A machine-learned model estimated all of the following values to approximate the stated functional; they are not calculations or measurements. Some random noise has been added.

According to surrogate HSE06, the binding energy (energy released when two neutral defects form a neutral pair) for a defect pair in hafnon, HfSiO4 with C at a site normally held by O next to the Mn_Hf substitutional defect equals 3.47 eV.
In this work, the binding energy of the added interstitial for Ge (Fd-3m) containing the Hf_i defect attached to the vacancy-centred B2V cluster (remark: all defects neutral) at the surrogate HSE06 level is about 4.9 eV.
Our surrogate HSE06 estimate of the pairwise binding energy for a single Ca atom replacing N and an empty Si lattice site in adjacent positions in the orthorhombic Si2N2O lattice (remark: all defects neutral) is 7.3 eV.
If surrogate HSE06 is used for substitutional Se in the first coordination shell of a substitutional O atom in Si (Fd-3m), the resulting defect-pair binding energy (all species neutral, positive for attraction) is about 2.4 eV.
Note that the surrogate r2SCAN+rVV10 relaxed film-substrate work of separation for the Sr(111)-on-Ta-ended Ta2N(10-11) (ε-Fe2N structure) interface carrying F at a coverage of 1 ML (remark: this method has passed no lab check, and failed one on pairs that react) is about 1.9 J/m2.
Entry for fluorite CeO2 containing the Pt interstitial and the O vacancy as nearest neighbours: surrogate HSE06 pair binding energy (energy of the isolated neutral defects minus that of the neutral pair) = 1.6 eV.
Modelling the Cr_i defect located at the Si(111)/Al boundary (remark: an idealized interface) with surrogate r2SCAN, one finds that the best-site segregation energy (interface minus semiconductor interior) is about -1.9 eV.
If surrogate HSE06 is used for a single Cu interstitial immediately neighbouring the Na-on-Ge substitution in germanium, the resulting pairing energy (isolated neutral defects minus neutral pair, positive if bound) is about 1.77 eV.
Entry for the dopant-decorated vacancy SbV in silicon with a single S interstitial attached: surrogate HSE06 incremental binding energy (separate cluster and interstitial minus the combined complex, all neutral) = 4.81 eV.
For reference, the surrogate HSE06 trapping energy (energy released when the neutral cluster binds one more neutral interstitial) for the defect in silicon made by adding the Hf interstitial to the vacancy-dopant cluster Ga2V is 2.8 eV.
For the pair binding energy for the Re_Si substitutional defect and the Fe interstitial on neighbouring sites in SiGe, ordered as zinc blende (the real alloy is random) (remark: all defects neutral), the surrogate HSE06 value is 2.2 eV.
Method: surrogate r2SCAN; property: dopant segregation energy (positive if the dopant prefers the semiconductor interior to every interface site); structure: a single W interstitial at the junction of ErAs (rock salt) and Si(001) (remark: an idealized interface); value: -2.3 eV.
